| compound | theory | remark | V_th shift [V] |
|---|---|---|---|
| amorphous SiO2/HfO2 stack with an oxide layer whose cations are 75% gadolinium and 25% titanium | ML-r²SCAN | a learned potential made the glass; this method failed a lab check; the HfO2 is largely crystalline | -0.322 |
| amorphous SiO2/HfO2 stack with an oxide layer whose cations are 50% germanium and 50% vanadium | ML-r²SCAN | a learned potential made the glass; this method failed a lab check; the HfO2 is largely crystalline | -0.179 |
| amorphous SiO2/HfO2 stack with an oxide layer whose cations are 75% actinium and 25% holmium | ML-r²SCAN | a learned potential made the glass; this method failed a lab check; the HfO2 is largely crystalline | -0.538 |
| amorphous SiO2/HfO2 with an oxide layer of 75% Ac and 25% Rb | ML-r²SCAN | a learned potential made the glass; this method failed a lab check; the HfO2 is largely crystalline | -0.961 |